According to ML-DFT-r2SCAN, the (010) surface of Zn5In4Si in Cmmm has a surface energy of 0.5 J/m^2.